{"formula": "LaMgNO", "sg": "Pmc2_1, no. 26", "case": "Mg diffusion via vacancies, ion charge: 2, path: the easiest", "xc": "ML-r2SCAN on a learned potential's paths", "Em [eV]": 1.62}
{"formula": "Bi2O9Si2Sr2", "sg": "P-1, no. 2", "case": "Sr interstitial migration, ion charge: 2, path: the easiest", "xc": "ML-r2SCAN on a learned potential's paths", "Em [eV]": 0.75}
{"formula": "B2NiW2", "sg": "Immm, no. 71", "case": "B interstitial migration, path: the easiest", "xc": "ML-r2SCAN on a learned potential's paths", "Em [eV]": 1.23}
{"formula": "ordered Zr0.75Ti0.25C", "sg": "P6_3/mcm, no. 193", "case": "C diffusion via vacancies, path: the easiest", "xc": "ML-r2SCAN on a learned potential's paths", "Em [eV]": 3.09}
{"formula": "Th8GeSi7", "sg": "P-1", "case": "Th migration by the interstitial mechanism, path: the easiest", "xc": "ML-r2SCAN on a learned potential's paths", "Em [eV]": 0.88}
{"formula": "MgMo2N3", "sg": "P6_3/mmc, no. 194", "case": "Mg interstitial migration, path: the easiest", "xc": "ML-r2SCAN on a learned potential's paths", "Em [eV]": 0.98}
{"formula": "AgBiMo2O8", "sg": "C2/m, no. 12", "case": "Ag interstitial migration, ion charge: 1, path: the easiest", "xc": "ML-r2SCAN on a learned potential's paths", "Em [eV]": 0.80}
{"formula": "GdYCu2O4", "sg": "P-3m1", "case": "Cu migration by the vacancy mechanism, charge: 2, path: the easiest", "xc": "ML-HSE06 on a learned potential's paths", "Em [eV]": 1.32}
{"formula": "Ca3MoO6", "sg": "P2_1/c, no. 14", "case": "Ca diffusion via vacancies, ion charge: 2, path: the easiest", "xc": "ML-HSE06 on a learned potential's paths", "Em [eV]": 0.91}
{"formula": "ordered Ca0.5Sr0.5TiO3", "sg": "I4mm, no. 107", "case": "O diffusion via vacancies, ion charge: -2, path: the easiest", "xc": "ML-r2SCAN on a learned potential's paths", "Em [eV]": 0.48}
{"formula": "S2Se6ThW6", "sg": "R-3, no. 148", "case": "S interstitial migration, path: the easiest", "xc": "ML-r2SCAN+rVV10 on a learned potential's paths", "Em [eV]": 0.73}
{"formula": "O7PbTa2Tl2", "sg": "I4/mmm, no. 139", "case": "Tl interstitial migration, ion charge: 2, path: the easiest", "xc": "ML-HSE06 on a learned potential's paths", "Em [eV]": 0.51}